Approximate values from a learned model:

ML-r²SCAN run on Na(H3AsO4)(H2AsO4) (space group P21/c) finished: energy separation between the two highest valence bands = 0.000 eV
ML-r2SCAN+rVV10 run on CuTaF8 (space group P2/c) finished: energy separation between the two highest valence bands = 0.000 eV